ordered Ga0.25Al0.75N (Pm, No. 6), T = 300 K by ML-r2SCAN -> lattice contribution to thermal conductivity in the isotopically pure limit 146 W m-1 K-1
GaSb/HgxCd1−xSe (x = 0.1875) (substrate: Zn0.125Cd0.875Se(001)) by ML-HSE06 + SOC (remark: this method failed a lab check) -> band offset CBM(Hg0.1875Cd0.8125Se) − CBM(GaSb) -0.9 eV
Sc3O5 (C2/c, No. 15) by ML-r2SCAN -> me* 3 m0
YScO3/CaSnO3 (substrate: SrTiO3(001)) by an ML model of a dielectric-dependent hybrid + SOC (remark: this method failed a lab check) -> band offset VBM(YScO3) − VBM(CaSnO3) 0.9 eV
SnV3 (Pmmn, No. 59) by ML-r2SCAN -> room-temperature resistivity 113 μΩ·cm
Al24Zr13.1P3.9Y2.6O17.5N38.9 glass by ML-r²SCAN+rVV10 (remark: a learned potential made the glass) -> gravimetric density 4.1 g/cm3
Th3N2C (P4_132, No. 213), (310) surface plane by ML-r2SCAN -> work function Φ 2.3 eV
germanium-antimony-tellurium glass (11 at.% Ge, 6 at.% Sb and 83 at.% Te) by ML-r²SCAN+rVV10 (remark: a learned potential made the glass) -> gravimetric density 5.6 g/cm3
CrCa2F6 (C2/m, No. 12) by ML-r²SCAN+U -> G 24 GPa
Ga (P63/mmc), dilute Mg solute by ML-r2SCAN -> dissolution energy from the elemental solute 0.0 eV
HgCd3Mg4Ca4Cl24 (P1, No. 1) by ML-r²SCAN+rVV10 -> hole effective mass mp* 9 m0
In0.5Ga0.5As0.9375P0.0625/InAs1−xPx (x = 0.375) (substrate: InP(001)) by ML-HSE06 + SOC (remark: this method failed a lab check) -> band offset CBM(InAs0.625P0.375) − CBM(In0.5Ga0.5As0.9375P0.0625) 0.0 eV
B2 PrMg(111)/cubic K2SnCl6(100) contact by ML-r²SCAN+rVV10 with HSE06 band edges (remark: this method failed a lab check; 4f levels left out) -> barrier height ΦBn 0.2 eV
1L MoSe2 contacted by Nb2CS2 by ML-r²SCAN+rVV10 with HSE06 band edges (remark: this method failed a lab check) -> barrier height ΦBn 1.6 eV
cadmium cyanamide (Pna2_1, No. 33), B_C defect by an ML model of the study of a defect (r²SCAN, against HSE06's band edges) (remark: further charges may be stable) -> defect formation energy for a midgap Fermi level, minimized over the allowed atomic chemical potentials 2.0 eV
ScCo2H (C2/m) by ML-r2SCAN -> E_f -0.2 eV per atom